Surrogate-model predictions

Pa-3 ZnSe2(100)/I4/mmm Sr2TiO4(001) interface | ML-predicted r²SCAN+rVV10 | work of separation: 0.39 J/m²
P63/m Ti3Se4(10-10) on Pm-3m TmIn3(100) | ML-predicted r²SCAN+rVV10 | work of separation: 1.42 J/m²